Machine-learning estimates, not calculations

Calculations on CoGe(100) on top of LiTa₃O₈(110) with ML-r2SCAN+rVV10 (remark: this method failed a lab check: work of separation) yield a W_sep of 0.68 J/m2. With ML-r2SCAN+rVV10, we obtain for HfN(100) on top of Pd₂Ge(101̄0) a W_sep of 2.68 J/m2.